Estimates, from a fitted model

# ML-estimated Debye temperature [kelvins]; ML-estimated enthalpy of formation [eV/atom]; ML-estimated bulk modulus K [GPa]
Cd1 P1 Rb1 230, -0.46, 32.1
Ir2 O1 300, -0.07, 288
Sr0.06Li1.94Pd3B 240, -0.44, 112
TiSbHfN3 420, -1.2, 166
Bi1 S1 Sm1 200, -1.5, 64
Ca2 F9 Na3 Sr1 420, -3.7, 56
Ge3 Ir3 Sm1 250, -0.65, 172
Cr6 Si6 Y1 650, -0.39, 148